Within ML-r²SCAN, Ca₂In₃AgAl₄ (P4̄m2, #115) is found to have a rigidity modulus of 26.2 GPa. LiBiO₂ (Ibam, #72) was studied in ML-r²SCAN+rVV10, where its electron effective mass m* equals 0.53 m_0. polonium dioxide (Fm3̄m, #225) was studied in ML-HSE06, on the structure from B3LYP, where its high-frequency dielectric constant (HSE06) equals 7.03. Within ML-HSE, Li₇ThAl₇Te₁₆ (I4₁md, #109) is found to have an ε∞ of 5.67. Within ML-r²SCAN, amorphous SiO2/HfO2 with an oxide layer of 75% V and 25% Ga (remark: a learned potential made the glass; this method failed a lab check; the HfO2 is largely crystalline) is found to have a threshold voltage shift of -0.105 V. Within ML-HSE, the (121̄) Rb₂CaP₂S₆·8H₂O surface (C2/c, #15) (from the bulk band edges) is found to have an ionisation energy of 6.14 eV. Within ML-r²SCAN, quasi-harmonic to first order, Ca₃MgZn₁₅ (Pm3̄m, #221) is found to have a r2SCAN-calculated average linear thermal expansivity at T = 300 K of 21.0 ppm/K. C₃₄H₃₂N₂S₂ (P4̄m2, #115) was studied in ML-r²SCAN+rVV10, where its electron effective mass m* equals 4.6 m_0.